Estimated by a model fitted to DFT

| crystal | symmetry | system | theory | result |
|---|---|---|---|---|
| monoclinic HfO2 | P21/c | Ti_Hf-Cr_i complex | ML-estimated HSE06 | pair binding energy (Ti_Hf(0) + Cr_i(+3) → Ti_Hf–Cr_i(+3)) 0.45 eV |
| monoclinic ZrO2 | P21/c | Ba on Zr's site next to In on Zr's site | ML-predicted HSE06 | equilibrium binding energy at the conduction band's bottom -0.1 eV |
| cubic BN | - | nearest-neighbour pair of a single Re atom replacing B and the Re-on-B substitution | ML-HSE06 | energy lowering upon pairing, Re_B(-1) + Re_B(0) → Re_B–Re_B(-1) 2.38 eV |
| 4H-SiC | - | S-on-Si substitution and O at an interstitial site on neighbouring sites | ML-estimated HSE06 | binding energy associated with S_Si(0) + O_i(0) → S_Si–O_i(0) 2.47 eV |
| sapphire (Al2O3) | - | interstitial F as a nearest neighbour of substitutional Mg on the Al site | estimated HSE06 | binding energy (positive if they attract) (between neutral defects) 1.11 eV |
| aluminum nitride | - | aluminum-site silicon next to a vanadium interstitial defect | estimated hybrid DFT (HSE06) | binding energy (positive if they attract) (Si_Al(+1) + vanadium_i(-1) → Si_Al–vanadium_i(0)) 1.29 eV |